{"formula": "film of rhombohedral PtCoO₂ (0001) on monoclinic ScTaO₄ (110)", "xc": "ML-r2SCAN+rVV10 with HSE06 band edges", "remark": "this method failed a lab check", "n-type barrier height [eV]": 2.38}